Estimates, from a fitted model

The ML-estimated highest zone-centre phonon frequency of Mn0.1Zn0.9TiO3 is 89.1 meV at ambient temperature.